Approximate values from a learned model for possibly hypothetical materials (not calculations).

Q: What does ML-r2SCAN give for orthorhombic Ge2 N3 Na1 (Cmc2₁, #36) (300 K)?
A: The phonon thermal conductivity of the isotopically pure crystal is 33 W/m-K.

Task: estimate the ML-HSE06 result for a-(SiO₂)₀.₆₂₇(Y₂O₃)₀.₂₁₆(Al₂O₃)₀.₀₉₂(SrO)₀.₀₆₅ (remark: a learned potential made the glass).
Answer: estimated band gap (tail states included) 5.69 eV

Task: estimate the ML-r2SCAN+rVV10 result for a-Ag₂₉Te₇₁ (remark: a learned potential made the glass).
Answer: Young's modulus 31.5 GPa

Q: What does ML-HSE06 + SOC give for AlAs0.125P0.875/Zn0.125Mg0.875Se on GaAs(110) (remark: this method failed a lab check)?
A: The valence-band edge of the first layer above that of the second layer is 0.95 eV.

Q: What does ML-r2SCAN with HSE06 band edges give for a silicon-site vacancy (V_Si) in monoclinic yttrium disilicate (Y₂Si₂O₇) (C2/m, #12) (remark: further charges may be stable)?
A: The (0/+1) donor level above the valence band is 2.37 eV.

Task: estimate the ML-r2SCAN result for trigonal F6 Pt1 Zn1 (P3̄1c, #163) (remark: without LO-TO splitting).
Answer: highest Γ-point phonon frequency 636 1/cm

Task: estimate the ML-r2SCAN+rVV10 result for a-(SiO₂)₀.₈₆₄(B₂O₃)₀.₁₃₆ (remark: a learned potential made the glass).
Answer: Young's modulus 51.5 GPa

Task: estimate the ML-r2SCAN+rVV10 result for amorphous Fe53Al39Ni8 oxynitride with 21% N (remark: a learned potential made the glass).
Answer: formation energy -2.10 eV/atom

Task: estimate the ML-r2SCAN+D3 result for a-As₂₉Sb₂₄S₄₇ (remark: a learned potential made the glass).
Answer: formation energy -0.08 eV/atom

Q: What does ML-r2SCAN give for a dilute Al solute in body-centered cubic molybdenum?
A: The solution energy E_sol (elemental solute reference) is -0.65 eV.

Q: What does ML-r2SCAN give for melt-quenched amorphous B–Hf–Si–O (24.3 at.% B, 9.7 at.% Hf, 3.4 at.% Si and 62.6 at.% O) (remark: a learned potential made the glass)?
A: The DC dielectric constant is 6.70.

Q: What does ML-r2SCAN give for orthorhombic Al4 O7 Sn1 (Pmn2₁, #31)?
A: The static dielectric constant is 7.1.